Output of a DFT surrogate for materials that may not exist (not calculations)

Calculations on Zn$_{5}$PdCo$_{4}$ (P4/mmm, no. 123) with ML-r2SCAN meta-GGA yield a width of hyperbolic range of 0.000 eV.

With ML-r2SCAN meta-GGA, we obtain for LaReSn (I4/mmm) a width of hyperbolic range of 0.000 eV.

Calculations on TiSn2 (P21/c) with ML-r2SCAN meta-GGA yield a width of hyperbolic range of 0.000 eV.

Calculations on ZrTiTe (I4/mmm) with ML-r2SCAN meta-GGA yield a width of hyperbolic range of 0.000 eV.

With ML-r2SCAN meta-GGA, we obtain for Pt$_{2}$RuSc (P4/mmm, no. 123) a width of hyperbolic range of 0.000 eV.

Calculations on YPoSe (P3m1, no. 156) with ML-r2SCAN+rVV10 yield a width of hyperbolic range of 1.099 eV.

With ML-r2SCAN meta-GGA, we obtain for AuRhCuZn$_{10}$Mg (R$\bar{3}$, no. 148) a width of hyperbolic range of 0.000 eV.

Calculations on NaFeSi2Ni3Pt (Pmc21) with ML-r2SCAN meta-GGA yield a width of hyperbolic range of 0.000 eV.

With ML-r2SCAN meta-GGA, we obtain for ZnPaY$_{6}$Si$_{2}$C (P2$_{1}$, no. 4) a width of hyperbolic range of 0.000 eV.

Calculations on AlRh$_{5}$Ge (P4/mmm, no. 123) with ML-r2SCAN meta-GGA yield a width of hyperbolic range of 0.000 eV.

With ML-r2SCAN meta-GGA, we obtain for Pd3Pt2Bi2 (C2/m) a width of hyperbolic range of 0.000 eV.

Calculations on SiMg$_{2}$B$_{2}$ (I4/mmm, no. 139) with ML-r2SCAN meta-GGA yield a width of hyperbolic range of 0.431 eV.

With ML-r2SCAN meta-GGA, we obtain for Co$_{9}$Zn$_{3}$Al$_{4}$Mg$_{16}$ (P6$_{3}$/mmc, no. 194) a width of hyperbolic range of 0.000 eV.

With ML-r2SCAN meta-GGA, we obtain for Cu$_{5}$FeAlLa$_{2}$Te$_{2}$ (C2/m, no. 12) a width of hyperbolic range of 0.000 eV.

Calculations on Cu$_{2}$Al$_{9}$Ti$_{6}$Ba$_{5}$Ge$_{3}$ (I4mm, no. 107) with ML-r2SCAN meta-GGA yield a width of hyperbolic range of 0.000 eV.

With ML-r2SCAN meta-GGA, we obtain for GaTa$_{3}$B$_{2}$ (P6$_{3}$/mmc, no. 194) a width of hyperbolic range of 0.000 eV.

Calculations on InPu$_{2}$Ge (P2$_{1}$/m, no. 11) with ML-r2SCAN meta-GGA yield a width of hyperbolic range of 0.000 eV.

Calculations on AlZn$_{4}$La$_{2}$Ge$_{3}$ (P$\bar{4}$m2, no. 115) with ML-r2SCAN meta-GGA yield a width of hyperbolic range of 0.000 eV.

With ML-r2SCAN meta-GGA, we obtain for Mg$_{3}$ScY (P$\bar{1}$, no. 2) a width of hyperbolic range of 0.000 eV.

With ML-r2SCAN meta-GGA, we obtain for Ir$_{6}$Zn$_{2}$AlSr$_{6}$ (P$\bar{4}$m2, no. 115) a width of hyperbolic range of 0.000 eV.

Calculations on Bi$_{4}$GaPd$_{15}$ (P4/mmm, no. 123) with ML-r2SCAN meta-GGA yield a width of hyperbolic range of 0.000 eV.

With ML-r2SCAN meta-GGA, we obtain for In$_{4}$Ni$_{2}$Mg$_{3}$ (C2/m, no. 12) a width of hyperbolic range of 0.000 eV.

Calculations on OsGd$_{2}$B$_{6}$ (Pbam, no. 55) with ML-r2SCAN meta-GGA yield a width of hyperbolic range of 0.000 eV.

With ML-r2SCAN+rVV10, we obtain for Pd$_{2}$Bi$_{4}$AcBa$_{2}$S (P2$_{1}$/m, no. 11) a width of hyperbolic range of 0.001 eV.